Estimates for ideal, clean interfaces

With ML-r2SCAN+rVV10, we obtain for a Zr₅Ge₃(0001)/aluminum phosphide (111)B stack (remark: this method failed a lab check: work of separation) a W_sep of 2.88 J m-2.
With ML-r2SCAN+rVV10, we obtain for a hafnium dodecaboride (100)/TiGa₃(001) stack a W_sep of 3.82 J m-2.
With ML-r2SCAN+rVV10, we obtain for an OsAs₂(101)/Cu₂ZnSiTe₄(001) stack a W_sep of 1.11 J m-2.
With ML-r2SCAN+rVV10, we obtain for a CaGa₄O₇(201̄)/tin sesquisulfide (001) stack a W_sep of 0.47 J m-2.